{"compound": "YMgGaSn2", "space_group": "P3m1", "method": "ML-HSE06", "estimated energy band gap [eV]": 0.00}
{"compound": "CuGaSi2N4", "space_group": "Pc", "method": "ML-HSE06", "estimated energy band gap [eV]": 3.38}
{"compound": "Mn-Rh-Ga compound Mn2Rh3Ga", "space_group": "No. 11", "method": "ML-HSE06", "estimated energy band gap [eV]": 0.00}
{"compound": "Al2SiTe", "space_group": "I-42d", "method": "ML-HSE06", "estimated energy band gap [eV]": 1.52}
{"compound": "La4P2Se", "space_group": "No. 166", "method": "ML-HSE06", "estimated energy band gap [eV]": 0.00}
{"compound": "TeIn2SiAs4", "space_group": "I-42m", "method": "ML-HSE06", "estimated energy band gap [eV]": 0.56}
{"compound": "Cd2Si2Sb3P", "space_group": "C2", "method": "ML-HSE06", "estimated energy band gap [eV]": 1.10}
{"compound": "magnesium scandium manganese oxide Mg9Sc2MnO12", "space_group": "No. 221", "method": "ML-HSE06", "estimated energy band gap [eV]": 0.41}
{"compound": "copper indium tin selenide CuInSnSe4", "space_group": "No. 74", "method": "ML-DD-r2SCANH", "estimated energy band gap [eV]": 0.58}
{"compound": "C10H9F2N3O5", "space_group": "No. 2", "method": "ML-HSE06", "estimated energy band gap [eV]": 4.08}
{"compound": "C15H13Br4NO4", "space_group": "No. 2", "method": "ML-HSE06", "estimated energy band gap [eV]": 3.70}
{"compound": "Hg7Ge5F18", "space_group": "No. 150", "method": "ML-HSE06", "estimated energy band gap [eV]": 0.09}
{"compound": "calcium yttrium cobalt silicide CaYCo2Si4", "space_group": "No. 38", "method": "ML-HSE06", "estimated energy band gap [eV]": 0.00}
{"compound": "barium sodium niobium oxide Ba4NaNb3O12", "space_group": "No. 3", "method": "ML-HSE06", "estimated energy band gap [eV]": 4.62}
{"compound": "Ce-Ru-Ga-Zn compound CeRu2Ga2Zn", "space_group": "No. 90", "method": "ML-HSE06", "estimated energy band gap [eV]": 0.00}
{"compound": "Li3SmN2", "space_group": "P-3m1", "method": "ML-HSE06", "remark": "4f levels left out", "estimated energy band gap [eV]": 2.24}